# Surrogate-model predictions for possibly hypothetical materials (not first-principles results)

Calculations on VN on diamond(111) with ML-r2SCAN meta-GGA yield a γ_int of 3.03 J/m^2. With ML-r2SCAN meta-GGA, we obtain for a film of ZrTe3 on Si(110) a γ_int of 0.68 J/m^2. Calculations on a film of TiIr on 4H-SiC(000-1) with ML-r2SCAN meta-GGA yield a γ_int of 1.40 J/m^2. Calculations on a film of PtGe2 on GaP(100) with ML-r2SCAN meta-GGA yield a γ_int of 0.82 J/m^2. With ML-r2SCAN meta-GGA, we obtain for a film of Sm on c-BN(110) a γ_int of 1.48 J/m^2. With ML-r2SCAN meta-GGA, we obtain for NiB on β-Ga2O3(001) a γ_int of 1.25 J/m^2. With ML-r2SCAN meta-GGA, we obtain for a film of V3Si on Cd2SeTe(001) a γ_int of 0.89 J/m^2. With ML-r2SCAN meta-GGA, we obtain for a film of ReB2 on Si(110), with interfacial Al a γ_int of 1.89 J/m^2.